Within ML-r²SCAN + SOC, C<sub>11</sub>H<sub>10</sub>BrF<sub>3</sub>P<sub>2</sub>O<sub>3</sub>Se in P-1, no. 2 is found to have a SOC-induced valence-band spin splitting of 0.00 meV.

PtNiBi<sub>2</sub>Se<sub>6</sub> in P2<sub>1</sub>/c, no. 14 was studied in ML-r²SCAN + SOC, where its SOC-induced valence-band spin splitting equals 0.00 meV.

LaTl<sub>3</sub>O<sub>3</sub> in P6<sub>3</sub>/m, no. 176 was studied in ML-r²SCAN + SOC, where its SOC-induced valence-band spin splitting equals 0.00 meV.

Within ML-r²SCAN + SOC, TlBa<sub>2</sub>Cl<sub>7</sub> in P2<sub>1</sub>/c, no. 14 is found to have a SOC-induced valence-band spin splitting of 0.00 meV.

Within ML-r²SCAN + SOC, Ba24Bi2P15I9 in C2 is found to have a SOC-induced valence-band spin splitting of 0.54 meV.

Within ML-r²SCAN + SOC, C<sub>9</sub>H<sub>11</sub>NO<sub>5</sub>Ni in P-1, no. 2 is found to have a SOC-induced valence-band spin splitting of 0.00 meV.

Si<sub>12</sub>H<sub>10</sub>Cl<sub>2</sub>NNaO<sub>5</sub> in P-1, no. 2 was studied in ML-r²SCAN + SOC, where its SOC-induced valence-band spin splitting equals 0.00 meV.

Within ML-r²SCAN + SOC, Bi$_3$AlS$_6$ in Cmc2$_1$, #36 is found to have a SOC-induced valence-band spin splitting of 12.35 meV.

RbRu<sub>2</sub>P<sub>4</sub>O<sub>14</sub> in P-1, no. 2 was studied in ML-r²SCAN + SOC, where its SOC-induced valence-band spin splitting equals 0.00 meV.

ZrO<sub>7</sub>N<sub>2</sub> in P2<sub>1</sub>/m, no. 11 was studied in ML-r²SCAN + SOC, where its SOC-induced valence-band spin splitting equals 0.00 meV.

Be<sub>2</sub>SeO in I-42d, no. 122 was studied in ML-r²SCAN + SOC, where its SOC-induced valence-band spin splitting equals 0.02 meV.

Within ML-r²SCAN + SOC, ZrSnSe3 in Pnma is found to have a SOC-induced valence-band spin splitting of 0.00 meV.

Within ML-r²SCAN + SOC, CoH<sub>4</sub>C<sub>4</sub>O<sub>6</sub> in C2/c, no. 15 is found to have a SOC-induced valence-band spin splitting of 0.00 meV.

Within ML-r²SCAN + SOC, Sn<sub>2</sub>Ba<sub>6</sub>P in P2<sub>1</sub>/c, no. 14 is found to have a SOC-induced valence-band spin splitting of 0.00 meV.

Within ML-r²SCAN + SOC, RuB<sub>31</sub>N<sub>32</sub> in Imm2, no. 44 is found to have a SOC-induced valence-band spin splitting of 0.01 meV.

Ba3ZnAl4O10 in Pca21 was studied in ML-r²SCAN + SOC, where its SOC-induced valence-band spin splitting equals 0.21 meV.